Compound & Space group & Theory & Largest sphere-integrated spin magnetic moment [μ_B] \\
\hline
Re2SF12 & No. 11 & ML-r2SCAN+rVV10 & 1.04 \\